Rough figures, taken from calculations and perturbed at random

monoclinic HfO2 (space group P21/c), interstitial H next to interstitial N
functional: approximate HSE06
remark: H_i–N_i can rearrange into a lower defect; N_i can rearrange into a lower defect
binding energy for all-neutral constituents: 4.05 eV

wurtzite GaN, C_N-C_N complex
functional: approximate HSE06
neutral-state association energy: 0.48 eV

3C-SiC, diffusing Pd interstitials with charge +1, unpaired electrons: 1
functional: approximate r2SCAN
energy barrier for diffusion (excluding formation) (in all three dimensions): 1.58 eV

alpha-Al2O3, nearest-neighbor pair of zirconium on the aluminum site and a Cl_O substitution
functional: approximate HSE06
remark: Cl_O–Zr_Al(-1) has rearranged away from the named sites; the host may rearrange around Cl_O–Zr_Al(-1); Cl_O–Zr_Al(-2) has rearranged away from the named sites; the host may rearrange around Cl_O–Zr_Al(-2)
thermodynamic -1/-2 level above the valence band: 8.01 eV